Neural-network predictions for possibly hypothetical materials:

Q: What does ML-r²SCAN+rVV10 give for the V(110)/MoB$_2$(01$\bar{1}$2) (rhombohedral MoB$_2$ type) interface (remark: this method failed a lab check)?
A: The contact angle is 46 degrees.

Task: estimate the ML-r²SCAN+rVV10 result for the Ir(111)/YTaO$_4$($\bar{1}$11) (M′-fergusonite type) interface (remark: this method failed a lab check).
Answer: contact angle 127 degrees

Task: estimate the ML-r²SCAN+rVV10 result for the Ni(001)/N-terminated Ta$_2$N(11$\bar{2}$1) (ε-Fe2N type) interface (remark: this method failed a lab check).
Answer: contact angle 80 degrees

Task: estimate the ML-r²SCAN+rVV10 result for the TiAl(101)/MoB$_2$(01$\bar{1}$2) (rhombohedral MoB$_2$ type) interface (remark: this method failed a lab check).
Answer: contact angle 27 degrees

Task: estimate the ML-r²SCAN+rVV10 result for Ca(111) on N-ended TaN(10−12) (tungsten carbide structure) (remark: this method failed a lab check).
Answer: contact angle 0 degrees

Q: What does ML-r²SCAN+rVV10 give for the TiAl(101)/YTaO$_4$(010) (M′-fergusonite type) interface (remark: this method failed a lab check)?
A: The contact angle is 112 degrees.

Q: What does ML-r²SCAN+rVV10 give for the Sn(100)/PbWO$_4$(001) (scheelite type) interface (remark: this method failed a lab check)?
A: The contact angle is 112 degrees.

Q: What does ML-r²SCAN+rVV10 give for the TiN(001)/Pd-terminated PdCoO$_2$(0001) (delafossite type) interface (remark: this method failed a lab check)?
A: The contact angle is 29 degrees.

Q: What does ML-r²SCAN+rVV10 give for the Mo(110)/Ni$_2$B(112) (CuAl2 type) interface (remark: this method failed a lab check)?
A: The contact angle is 63 degrees.

Q: What does ML-r²SCAN+rVV10 give for the Zn(0001)/HfO$_2$($\bar{1}$11) (baddeleyite structure) interface (remark: this method failed a lab check)?
A: The contact angle is 83 degrees.

Task: estimate the ML-r²SCAN+rVV10 result for the Zn(0001)/Sn-terminated CaSnO$_3$(010) (orthorhombic perovskite type) interface (remark: this method failed a lab check).
Answer: contact angle 16 degrees

Q: What does ML-r²SCAN+rVV10 give for the Os(0001)/CoSi$_2$(110) (fluorite type) interface (remark: this method failed a lab check)?
A: The contact angle is 74 degrees.

Task: estimate the ML-r²SCAN+rVV10 result for the Pt$_3$Sn(111)/TaN-terminated TaN(0001) (ε-TaN structure) interface (remark: this method failed a lab check).
Answer: contact angle 75 degrees

Task: estimate the ML-r²SCAN+rVV10 result for the Na(110)/MgF$_2$(110) (rutile type) interface (remark: this method failed a lab check).
Answer: contact angle 42 degrees

Q: What does ML-r²SCAN+rVV10 give for the Ru(0001)/Sn-terminated Zr$_2$SnC(0001) (211 MAX type) interface (remark: this method failed a lab check)?
A: The contact angle is 84 degrees.

Task: estimate the ML-r²SCAN+rVV10 result for the Ir(001)/MoSi$_2$(110) (molybdenum disilicide type) interface (remark: this method failed a lab check).
Answer: contact angle 53 degrees

Task: estimate the ML-r²SCAN+rVV10 result for Sr(111) on Ta2O5(110) (B-type pentoxide structure) (remark: this method failed a lab check).
Answer: contact angle 0 degrees

Task: estimate the ML-r²SCAN+rVV10 result for Zn(0001) on Mo5Si3(101) (W5Si3 structure) (remark: this method failed a lab check).
Answer: contact angle 0 degrees

Task: estimate the ML-r²SCAN+rVV10 result for the Ca(111)/Ti-terminated Ti$_2$GaC(0001) (211 MAX type) interface (remark: this method failed a lab check).
Answer: contact angle 0 degrees

Task: estimate the ML-r²SCAN+rVV10 result for the Rh(111)/Mo-terminated MoC(0001) (tungsten carbide type) interface (remark: this method failed a lab check).
Answer: contact angle 3 degrees

Task: estimate the ML-r²SCAN+rVV10 result for the Ag(111)/TiC(110) (rock salt type) interface (remark: this method failed a lab check).
Answer: contact angle 13 degrees

Q: What does ML-r²SCAN+rVV10 give for the Ta(110)/Pb-terminated PbTiO$_3$(100) (tetragonal perovskite type) interface (remark: this method failed a lab check)?
A: The contact angle is 119 degrees.

Q: What does ML-r²SCAN+rVV10 give for the Ag(001)/Bi$_2$O$_3$($\bar{1}$01) (bismite type) interface (remark: this method failed a lab check)?
A: The contact angle is 121 degrees.

Task: estimate the ML-r²SCAN+rVV10 result for the Cu$_3$Au(111)/Y$_2$Si$_2$O$_7$(110) (thortveitite type) interface (remark: this method failed a lab check).
Answer: contact angle 119 degrees

Q: What does ML-r²SCAN+rVV10 give for the Al$_3$Sc(111)/BaO(001) (rock salt type) interface (remark: this method failed a lab check)?
A: The contact angle is 109 degrees.

Q: What does ML-r²SCAN+rVV10 give for the Rh(001)/RhSi(001) (FeSi type) interface (remark: this method failed a lab check)?
A: The contact angle is 62 degrees.

Task: estimate the ML-r²SCAN+rVV10 result for the Os(0001)/CaO(110) (rock salt type) interface (remark: this method failed a lab check).
Answer: contact angle 123 degrees

Task: estimate the ML-r²SCAN+rVV10 result for Ir(111) on GaPO4(01−12) (berlinite structure) (remark: this method failed a lab check).
Answer: contact angle 129 degrees

Task: estimate the ML-r²SCAN+rVV10 result for Nb(110) on MoB(112) (α-MoB structure) (remark: this method failed a lab check).
Answer: contact angle 19 degrees

Task: estimate the ML-r²SCAN+rVV10 result for the Al(111)/Hf-terminated HfB$_2$(0001) (aluminium diboride type) interface (remark: this method failed a lab check).
Answer: contact angle 1 degrees

Q: What does ML-r²SCAN+rVV10 give for the CuAu(101)/Y$_2$SiO$_5$($\bar{1}$11) (X2 oxyorthosilicate type) interface (remark: this method failed a lab check)?
A: The contact angle is 109 degrees.

Q: What does ML-r²SCAN+rVV10 give for the Ir(001)/TaSi$_2$(0001) (C40 type) interface (remark: this method failed a lab check)?
A: The contact angle is 42 degrees.